the amorphous HfO2/IrTa interface, with 4.5 O/nm² at the interface was studied in ML-r²SCAN (remark: a learned potential made the glass), where its W_sep (unrelaxed) equals 3.74 J m⁻².
Within ML-r²SCAN, the amorphous ZrO2/Al3Sn interface (remark: a learned potential made the glass) is found to have a W_sep (unrelaxed) of 1.81 J m⁻².
the amorphous ZrO2/CaPt interface, with 7 O/nm² at the interface was studied in ML-r²SCAN (remark: a learned potential made the glass), where its W_sep (unrelaxed) equals 3.13 J m⁻².
the amorphous ZrO2/Tl3Pt interface was studied in ML-r²SCAN (remark: a learned potential made the glass), where its W_sep (unrelaxed) equals 0.30 J m⁻².
the amorphous ZrO2/Ni3Be interface, with 2 O/nm² at the interface was studied in ML-r²SCAN (remark: a learned potential made the glass), where its W_sep (unrelaxed) equals 2.88 J m⁻².
Within ML-r²SCAN, the amorphous SiO2/AlHf interface (remark: a learned potential made the glass) is found to have a W_sep (unrelaxed) of 1.64 J m⁻².
Within ML-r²SCAN, the amorphous HfO2/crystalline NbYN2 interface, with 7 O/nm² at the interface (remark: a learned potential made the glass) is found to have a W_sep (unrelaxed) of 4.30 J m⁻².
Within ML-r²SCAN, the amorphous Al2O3/Re3Ti interface (remark: a learned potential made the glass) is found to have a W_sep (unrelaxed) of 2.92 J m⁻².
the amorphous HfSiO4/largely disordered Zr3Tc interface was studied in ML-r²SCAN (remark: a learned potential made the glass), where its W_sep (unrelaxed) equals 3.07 J m⁻².
the amorphous HfO2/crystalline Ta3Zr interface was studied in ML-r²SCAN (remark: a learned potential made the glass), where its W_sep (unrelaxed) equals 3.39 J m⁻².
PtPb on amorphous HfO2 was studied in ML-r²SCAN (remark: a learned potential made the glass), where its W_sep (unrelaxed) equals 0.28 J m⁻².
Within ML-r²SCAN, the amorphous ZrO2/Zn3W interface (remark: a learned potential made the glass) is found to have a W_sep (unrelaxed) of 1.04 J m⁻².
largely disordered BaTa on amorphous Al2O3 was studied in ML-r²SCAN (remark: a learned potential made the glass), where its W_sep (unrelaxed) equals 2.81 J m⁻².
the amorphous SiO2/AlLu interface was studied in ML-r²SCAN (remark: a learned potential made the glass), where its W_sep (unrelaxed) equals 2.40 J m⁻².
Within ML-r²SCAN, the amorphous HfO2/crystalline IrZrN2 interface (remark: a learned potential made the glass) is found to have a W_sep (unrelaxed) of 1.92 J m⁻².
the amorphous HfO2/Ti3Cd interface was studied in ML-r²SCAN (remark: a learned potential made the glass), where its W_sep (unrelaxed) equals 2.94 J m⁻².